Sm10Bi2Si2Sn7Ge3O42 (space group P-3m1)
functional: ML-r²SCAN
remark: 4f moments left out
net magnetization: 0.000 μB/atom